Output of a DFT surrogate for known or invented materials (not simulated directly):

When I<sub>6</sub>O<sub>2</sub>PaSb (space group C2/m) is calculated with ML-r2SCAN and r2SCAN+rVV10, the ε<sub>s</sub> is 14.
When Be<sub>3</sub>NOSc (space group P-4m2) is calculated with ML-r2SCAN, quasi-harmonic to first order, the α<sub>V</sub>/3 at 300 K (r2SCAN) is 9 ×10⁻⁶ K⁻¹.
We ran ML-r2SCAN+U on CrLiO<sub>4</sub>Pd (space group P2/m) and found that its shear modulus of elasticity is 55 GPa.
We ran ML-r2SCAN meta-GGA on Cd<sub>2</sub>F<sub>7</sub>Rb<sub>2</sub>Tl (space group I4/mmm) and found that its heat of formation is -2.6 eV atom⁻¹.